Machine-learning estimates, not calculations

Within estimated HSE06, a vacancy on the Ti sublattice adjacent to Li incorporated on the Ti sublattice in tetragonal SrTiO3 is found to have an association energy (Li(Ti)[-3] + V(Ti)[-2] -> (Li(Ti)–V(Ti))[-5], positive if bound) of 0.13 eV.
Within estimated HSE06, antisite P on the In sublattice adjacent to Ge incorporated on the In sublattice in zinc-blende InP [F-43m] is found to have an association energy (neutral defects, positive if bound) of 0.2 eV.
Within ML-estimated HSE06, F at an interstitial site adjacent to B incorporated on the Ti sublattice in anatase TiO2 is found to have an association energy (B(Ti)[-1] + F(i)[-1] -> (B(Ti)–F(i))[-2], positive if bound) of 0.31 eV.
P incorporated on the Ca sublattice adjacent to Nb incorporated on the Ca sublattice in CaF2 [Fm-3m] was studied in ML-predicted HSE06, where its association energy (Nb(Ca)[+3] + P(Ca)[+3] -> (Nb(Ca)–P(Ca))[+6], positive if bound) equals -1.53 eV.
F at an interstitial site adjacent to F incorporated on the O sublattice in β-Ga2O3 was studied in surrogate HSE06, where its association energy (Fermi level at the host's own trapped hole's level, positive if bound) equals -0.02 eV.
Within surrogate HSE06, Zn incorporated on the Ge sublattice adjacent to Al incorporated on the Ge sublattice in quartz-type GeO2 is found to have an association energy (neutral defects, positive if bound) of 1.07 eV.
Mg incorporated on the Ga sublattice adjacent to C incorporated on the Ga sublattice in zinc-blende GaAs was studied in ML-estimated HSE06, where its association energy (C(Ga)[+1] + Mg(Ga)[-1] -> (C(Ga)–Mg(Ga))[0], positive if bound) equals 0.52 eV.
Zr incorporated on the Hf sublattice adjacent to B incorporated on the Hf sublattice in baddeleyite-type HfO2 was studied in estimated HSE06, where its association energy (B(Hf)[-2] + Zr(Hf)[0] -> (B(Hf)–Zr(Hf))[-2], positive if bound) equals 0.1 eV.
Within ML-HSE06, Sn on Ga's site next to Ta on Ga's site in wurtzite GaN [P63mc] is found to have an association energy (neutral defects, positive if bound) of 0.15 eV.
Se incorporated on the N sublattice adjacent to In incorporated on the B sublattice in h-BN was studied in ML-estimated HSE06, where its association energy (E_F at midgap, positive if bound) equals 0.2 eV.
Vanadium at an interstitial site adjacent to a substitutional N atom in c-Si was studied in ML-HSE06, where its association energy (N(Si)[-1] + vanadium(i)[+1] -> (N(Si)–vanadium(i))[0], positive if bound) equals 2.27 eV.
Within ML-HSE06, antisite O on the Si sublattice adjacent to C incorporated on the O sublattice in quartz (SiO2) [P3_221] is found to have an association energy (C(O)[0] + O(Si)[0] -> (C(O)–O(Si))[0], positive if bound) of 4.8 eV.